Estimates from a network trained on simulations for materials that may not exist:

Task: estimate the ML-r2SCAN with HSE06 band edges result for oxygen-site nitrogen in Ge(TeO3)2 (P21/c) (remark: further charges may be stable).
Answer: (0/-1) defect level above the top of the valence band 2.20 eV